# Approximate values from a learned model (not calculations)

We ran ML-r2SCAN with HSE06 band edges on vanadium on the zinc site in Zn2Ge2As3P (C2) (remark: further charges may be stable) and found that its (0/+) level relative to the valence band maximum is 0.6 eV.
When CrCaGe2O6 (010) (P21/c) is calculated with an ML model of the study of adsorption in HSE06+D4 (starting from r2SCAN's structures), the adsorption energy E_ads of NH3 calculated using HSE06 with the D4 dispersion correction is -1.3 eV.
We ran ML-r2SCAN on ThYSiO4N (P21/c) and found that its rigidity modulus is 73 GPa.
When CoHf on amorphous HfO2 is calculated with ML-r2SCAN (remark: a learned potential made the glass), the unrelaxed work of separation is 3.5 J/m².